Calculated results with some random noise added

According to approximate HSE06, F at a site normally held by O with a vacancy left by a missing Si atom as its nearest neighbour in sinoite (Si2N2O) has a distance of the -1/-2 level below the conduction band of 3.97 eV.
According to approximate r2SCAN, H on interstitial sites, q = +1 in AlN (wurtzite) has a rate-limiting migration barrier (within the (0 0 1) plane) of 0.76 eV.
According to approximate HSE06, boron on the germanium site paired with a Ga_Ge substitution in diamond-cubic Ge has a binding energy (positive if they attract) (Fermi level at mid-gap) of -0.16 eV.
According to approximate HSE06, a single P atom replacing Ge next to Al at a site normally held by Ge in hexagonal GeO2 has a ε(+1/0) referenced to the valence band edge of 1.17 eV.